Machine-learning estimates for known or invented materials:

Crystal; Method; Interface dipole potential [eV]
film of hexagonal CuS(0001) on PbMnO3(011) (Pbam), fit 3; ML-r2SCAN+rVV10; -0.9
film of tetragonal MnF2(100) on rhombohedral RbLaO2(0001); ML-r2SCAN+rVV10; 2.0